Estimates, from a fitted model

Columns: ML-estimated high-frequency permittivity; ML-estimated thermal conductivity κ [W/m·K]
LiSnBr3, 4.3 0.51
CoSc₂O₄, 4.0 6.8
ScCuCa0.0282Pb0.0018O2, 4.9 5.5
Te3F2, 9 1.2
ordered K₀.₆Rb₀.₄I, 2.7 1.4
scandium(III) bromide, 3.8 1.7
Ba₁₅Pr₂Ti₆GaN₂₁, 6.2 1.4
Na₃Ho₂NiF₁₁, 2.0 1.9